Surrogate-model predictions for possibly hypothetical materials:

Calculations on ScRu on a CdZnTe2(001) substrate with ML-r2SCAN yield an energy per unit interface area of -0.30 J m-2.

Calculations on a (0001)-oriented surface of Sc2HfVRu4 (R-3m) with ML-r2SCAN yield a workfunction of 3.28 eV.

With ML-r2SCAN with HSE06's shift, we obtain for AsSbSe glass (atomic ratio As:Sb:Se = 6:34:60) (remark: a learned potential made the glass; this method failed a lab check) a predicted Tauc optical gap of 1.38 eV.

With ML-r2SCAN, we obtain for a (01-1)-oriented surface of Fe3Pd5Pb2O10 (P1) (from the bulk band edges) an E_vac − E_VBM of 4.67 eV.

Calculations on a neutral missing Sr atom (V_Sr) in SrPd4P6 (C2/c) (strontium chemical potential at its upper limit) with ML-r2SCAN yield a ΔE_f of 4.27 eV.

With ML-r2SCAN+rVV10, we obtain for Pm-3m KMgH3(110) on Im-3 IrP3(100) (remark: this method failed a lab check) an interface separation energy of 1.49 J m-2.

With ML-r2SCAN+rVV10, we obtain for Cs2Rb2LiGe6P7 (Pmc21) a hole mass of 1.59 m₀.

With ML-r2SCAN+rVV10, we obtain for Sr5Se4O (I-4) (remark: without LO-TO splitting) a highest-frequency Γ mode without LO–TO splitting of 314 cm-1.

With ML-r2SCAN+rVV10, we obtain for GdO(BrO3) (Cmme) an enthalpy of formation of -1.48 eV per atom.

Calculations on La4RuGa (Amm2) with ML-r2SCAN yield an enthalpy of formation of -0.35 eV per atom.

With ML-r2SCAN, we obtain for a (010)-oriented surface of scandium fluoride (Cmcm) (from the bulk band edges) an E_vac − E_VBM of 10.77 eV.

Calculations on C7H5CuN6S (P21/c) with ML-r2SCAN+rVV10 yield a conduction-band effective mass of 6.0 m₀.

Calculations on TlGeCl3 (Pc) with ML-r2SCAN+rVV10 yield a hole mass of 0.98 m₀.

With ML-DD-r2SCANH, we obtain for ordered Ba0.5Ca0.5Dy2O4 (Pmc21) (remark: 4f levels left out) a predicted VBM–CBM gap of 6.06 eV.

Calculations on a Se antisite on the Sn site (Se_Sn) in ordered SnPd2Se1.5S4.5 (C2/m) with ML-r2SCAN+rVV10 with HSE06 band edges (remark: further charges may be stable) yield a (+/0) CTL above the VBM of 0.29 eV.

Calculations on ZnTh2O5 (Cmcm) with ML-HSE06 yield a static relative permittivity of 18.7.

Calculations on N on O's site in Cs3Y(PO4)2 (P21) with ML-HSE06 (remark: further charges may be stable) yield a (+/0) CTL above the VBM of 1.38 eV.

Calculations on monolayer BiOBr on Pd(100) with ML-r2SCAN+rVV10 with HSE06 band edges (remark: this method failed a lab check) yield a Schottky barrier Φ_n of -0.23 eV.

With ML-r2SCAN, we obtain for SrCu2S2 (Cm) an enthalpy of formation of -1.08 eV per atom.

Calculations on amorphous Zr0.9Tm0.1O1.95 on 4H-SiC with ML-r2SCAN with hybrid band edges (remark: a learned potential made the glass; this method failed a lab check; 4f levels left out) yield a conduction-band offset ΔE_c (insulator minus the semiconductor) of 0.29 eV.

Calculations on CuZn(110)/Ni2Si(101) with ML-r2SCAN+rVV10 (remark: this method failed a lab check) yield a work of interfacial separation per unit area of 3.24 J m-2.

With ML-r2SCAN, we obtain for CrBeP (P4/nmm) an ω_p of 2.47 eV.

Calculations on Mg2MnZnSn12 (C2/m) with ML-r2SCAN yield an ω_p of 4.30 eV.

Calculations on Pb(001)/AlF3(01−12) with ML-r2SCAN+rVV10 (remark: this method failed a lab check) yield a work of interfacial separation per unit area of 0.25 J m-2.

With ML-r2SCAN+rVV10 with HSE06 band edges, we obtain for Au(001)/BaWO4(101) a Schottky barrier Φ_n of 3.65 eV.

With ML-r2SCAN+rVV10, we obtain for bilayer CdBr2 (remark: this method failed a lab check) a separation work of 0.185 J m-2.

Calculations on amorphous SrMgO2 on monolayer MoS2 with ML-r2SCAN with hybrid band edges (remark: a learned potential made the glass; this method failed a lab check) yield a conduction-band offset ΔE_c (insulator minus the semiconductor) of 3.24 eV.

With ML-r2SCAN, we obtain for Fe5Ir3 (Pma2) an ω_p of 3.65 eV.

With ML-r2SCAN+rVV10, we obtain for a (210)-oriented surface of MnGa (Pm-3m) a γ_surf of 1.56 J m-2.

With ML-r2SCAN, we obtain for Zr2GaB2Mo4C3 (P2) (remark: without LO-TO splitting) a highest-frequency Γ mode without LO–TO splitting of 832 cm-1.

With ML-r2SCAN+U, we obtain for a (101)-oriented surface of ZnNiTiO(PO4)2 (Pnma) (from the bulk band edges) an E_vac − E_VBM of 7.61 eV.

Calculations on 1L Sb2Te3/NiSi2(111) with ML-r2SCAN+rVV10 with HSE06 band edges (remark: this method failed a lab check) yield a Schottky barrier Φ_n of -0.16 eV.